amorphous SiO2/HfO2 with an oxide layer of 75% La and 25% Lu
functional: ML-r2SCAN
remark: a learned potential made the glass; this method failed a lab check; the HfO2 is largely crystalline
threshold shift: -0.544 V

amorphous SiO2/HfO2 with an oxide layer of 75% Ta and 25% Zr
functional: ML-r2SCAN
remark: a learned potential made the glass; this method failed a lab check; the HfO2 is largely crystalline
threshold shift: -0.155 V

amorphous SiO2/HfO2 interface modified by an oxide layer of 75 at.% Li and 25 at.% Ti on a cation basis
functional: ML-r2SCAN
remark: a learned potential made the glass; this method failed a lab check; the HfO2 is largely crystalline
threshold shift: -0.780 V

amorphous SiO2/HfO2 interface modified by an oxide layer of 75 at.% Tc and 25 at.% Ho on a cation basis
functional: ML-r2SCAN
remark: a learned potential made the glass; this method failed a lab check; the HfO2 is largely crystalline
threshold shift: -0.226 V

amorphous SiO2/HfO2 interface modified by an oxide layer of 75 at.% Ti and 25 at.% In on a cation basis
functional: ML-r2SCAN
remark: a learned potential made the glass; this method failed a lab check; the HfO2 is largely crystalline
threshold shift: -0.088 V

amorphous SiO2/HfO2 with an oxide layer of 75% P and 25% Pa
functional: ML-r2SCAN
remark: a learned potential made the glass; this method failed a lab check; the HfO2 is largely crystalline
threshold shift: -0.555 V

stack with a mixed oxide of gadolinium (50%) and tin (50%) between amorphous SiO2 and amorphous HfO2 at a coverage of 3.6×10¹⁴ cations/cm²
functional: ML-r2SCAN
remark: a learned potential made the glass; this method failed a lab check; the HfO2 is largely crystalline
threshold shift: -0.231 V

amorphous SiO2/HfO2 interface modified by an oxide layer of 75 at.% La and 25 at.% Sc on a cation basis
functional: ML-r2SCAN
remark: a learned potential made the glass; this method failed a lab check; the HfO2 is largely crystalline
threshold shift: -0.540 V

amorphous SiO2/HfO2 interface modified by an oxide layer of 75 at.% Y and 25 at.% Li on a cation basis
functional: ML-r2SCAN
remark: a learned potential made the glass; this method failed a lab check; the HfO2 is largely crystalline
threshold shift: -0.562 V

amorphous SiO2/HfO2 interface modified by an oxide layer of 75 at.% Ta and 25 at.% Bi on a cation basis
functional: ML-r2SCAN
remark: a learned potential made the glass; this method failed a lab check; the HfO2 is largely crystalline
threshold shift: -0.369 V

amorphous SiO2/HfO2 interface modified by an oxide layer of 75 at.% Ca and 25 at.% Li on a cation basis
functional: ML-r2SCAN
remark: a learned potential made the glass; this method failed a lab check; the HfO2 is largely crystalline
threshold shift: -0.874 V

amorphous SiO2/HfO2 interface modified by an oxide layer of 75 at.% Al and 25 at.% Rb on a cation basis
functional: ML-r2SCAN
remark: a learned potential made the glass; this method failed a lab check; the HfO2 is largely crystalline
threshold shift: -0.569 V

amorphous SiO2/HfO2 with an oxide layer of 50% Ag and 50% Pa
functional: ML-r2SCAN
remark: a learned potential made the glass; this method failed a lab check; the HfO2 is largely crystalline
threshold shift: -0.594 V

amorphous SiO2/HfO2 interface modified by an oxide layer of 50 at.% Dy and 50 at.% Hg on a cation basis
functional: ML-r2SCAN
remark: a learned potential made the glass; this method failed a lab check; the HfO2 is largely crystalline
threshold shift: -0.663 V

amorphous SiO2/HfO2 interface modified by an oxide layer of 75 at.% Nb and 25 at.% Tl on a cation basis
functional: ML-r2SCAN
remark: a learned potential made the glass; this method failed a lab check; the HfO2 is largely crystalline
threshold shift: -0.426 V

amorphous SiO2/HfO2 interface modified by an oxide layer of 50 at.% Po and 50 at.% Zr on a cation basis
functional: ML-r2SCAN
remark: a learned potential made the glass; this method failed a lab check; the HfO2 is largely crystalline
threshold shift: -0.679 V